However they are worded, all statements below give machine-learned estimates of the named method's results, not calculations or measurements. Some random noise has been added.

For the E$_b$ (neutral pair from neutral constituents, isolated defects minus complex) for a pair made of substitutional phosphorus and an interstitial silver atom in elemental silicon, the ML-HSE06 hybrid DFT value is about 0.3 eV.
[ML-HSE06 hybrid DFT] The binding energy (positive if they attract) (between neutral defects) for the complex formed by arsenic incorporated on the zirconium sublattice and an interstitial tungsten atom in monoclinic zirconium(IV) oxide (P2₁/c) is 2.5 eV.
The ML-HSE06 hybrid DFT result for the E_bind (neutral pair from neutral constituents, energy cost of separating the pair) of a vacancy on the Ti sublattice adjacent to a Co interstitial defect (V(Ti)–Coᵢ) in rutile (titanium dioxide) is 7.3 eV.
Within ML-r²SCAN+rVV10, the impurity-modified work of separation for the Sb(0001)/Ta-terminated Ta2N(0001) (ε-Fe2N type) interface with 9.0 atoms/nm² of N (remark: this method has passed no lab check, and failed one on pairs that react) comes to about 0.4 J m-2.
Modelling the Yb (fcc)/Ge(110) interface with the Al-on-Ge substitution (remark: an idealized interface) with ML-r2SCAN meta-GGA, one finds that the segregation energy (final minus initial energy as the dopant leaves the semiconductor interior for the best interface site) is about -1.23 eV.
The ML-HSE06 hybrid DFT result for the complex binding energy for neutral pair from neutral constituents (> 0 is attractive) of interstitial oxygen paired with interstitial aluminum in hafnon (hafnium silicate) is 5.6 eV.
